# Estimates from a network trained on simulations (not calculations)

Formula	Symmetry	Theory	Result
Dy-Co-Sn compound DyCoSn2	No. 2	ML-r2SCAN	R_min at the reflectivity dip 45.8 %
ZnPdF5 (zinc palladium fluoride)	No. 15	ML-r2SCAN	estimated dE_g/d ln V 0.61 eV